A machine-learned model estimated all of the following values to approximate the stated functional; they are not calculations or measurements. Some random noise has been added.

For Cl substituting for O next to one Sb atom in place of a host O atom in ZrO2 (remark: all defects neutral), the pair binding energy at the surrogate HSE06 level of theory is 2.7 eV.
We consider Ag(111)/LaAlO3(10-14) (rhombohedral perovskite structure) with an amount of F equivalent to 1/3 ML between film and substrate (remark: this method failed a lab check: a work of adhesion's change between two substrates), for which the surrogate r2SCAN+rVV10 work of separation (relaxed separated slabs minus the joined interface, per unit area, with the impurity on its preferred side) is 1.8 J/m².
With exchange and correlation described by surrogate r2SCAN, the separation energy per unit area (after relaxation, impurity kept on the side that minimizes the energy) for a layer of Nb(110) on a substrate of BaF2(110) (fluorite structure) with B at a dose of 7.5e14 cm^-2 sandwiched between them (remark: not checked against measurements) is 0.37 J/m2.
Within surrogate HSE06, the neutral binding energy (referenced to the two isolated neutral defects, positive if pairing is favoured) for substitutional Sc on the Si site and Sc substituting for Si on neighbouring sites in silicon comes to 1.91 eV.
For a complex of Pd at a site normally held by Mo and one W atom adsorbed on the sheet at nearest-neighbour separation in monolayer MoS2 (remark: all defects neutral), surrogate HSE06 gives the pairwise binding energy as 5.11 eV.
Going by surrogate r2SCAN, the segregation energy for an interface between Ca5Ge3 and Si(001) containing substitutional N on the Si site (remark: an idealized interface) should be -3.3 eV.
